CuBBa (C2/m, No. 12) by ML-r²SCAN+rVV10 -> absorption of a small sphere in water (700 to 1350 nm) 10.1 μm²/μm³
La₂InGa₂ (P4/mbm, No. 127) by ML-r2SCAN -> absorption of a small sphere in water (700 to 1350 nm) 4.69 μm²/μm³
Li₆SnBi₂ (P6̄2m, No. 189) by ML-r2SCAN -> absorption of a small sphere in water (700 to 1350 nm) 4.66 μm²/μm³
FeP2 (I4/mcm) by ML-r2SCAN -> absorption of a small sphere in water (700 to 1350 nm) 2.55 μm²/μm³
Ag₂AuAsPo₄ (P2/m, No. 10) by ML-r²SCAN+rVV10 -> absorption of a small sphere in water (700 to 1350 nm) 2.99 μm²/μm³
Zr₃NiAu₂Al₃ (P6̄2m, No. 189) by ML-r2SCAN -> absorption of a small sphere in water (700 to 1350 nm) 4.51 μm²/μm³
Ca₂Cr₅Si₃ (P4mm, No. 99) by ML-r2SCAN -> absorption of a small sphere in water (700 to 1350 nm) 4.87 μm²/μm³
Nb3V8Si8Ni7Ru (P3m1) by ML-r2SCAN -> absorption of a small sphere in water (700 to 1350 nm) 3.50 μm²/μm³